Neural-network predictions for materials that may not exist.

Task: estimate the ML model of the study of adsorption in HSE06+D4 (starting from r2SCAN's structures) result for a (01-12)-oriented surface of CuCoSe2 in R-3m.
Answer: energy of adsorption of hydrogen from D4-corrected HSE06 0.06 eV